Estimates from a network trained on simulations for materials that may not exist.

[ML-r2SCAN+rVV10] a-SiC0.192N0.09 (2.299 g/cc) (remark: a learned potential made the glass): Young's modulus = 129 GPa
[ML-r2SCAN+rVV10] amorphous Mg–Ga–Zn–O (22.5 at.% Mg, 19.8 at.% Ga, 2.7 at.% Zn and 55 at.% O) (remark: a learned potential made the glass): Young's modulus = 116 GPa
[ML-r2SCAN+rVV10] amorphous Si68Mg21B11 oxynitride with 14% N (remark: a learned potential made the glass): Young's modulus = 87 GPa
[ML-r2SCAN+rVV10] amorphous Si49B45Li6 oxide (remark: a learned potential made the glass): Young's modulus = 43 GPa
[ML-r2SCAN+rVV10] a-Si13.6Al9.4Zr8.7Ti3.1O65.1 (remark: a learned potential made the glass): Young's modulus = 95 GPa
[ML-r2SCAN+rVV10] amorphous Ta59Zr18La14Hf9 oxide (remark: a learned potential made the glass): Young's modulus = 101 GPa
[ML-r2SCAN+rVV10] a-Zr15.5Al13.3La8.1O63.1 (remark: a learned potential made the glass): Young's modulus = 120 GPa
[ML-r2SCAN+rVV10] a-Bi24.7Si12.7O62.5 (remark: a learned potential made the glass): Young's modulus = 53 GPa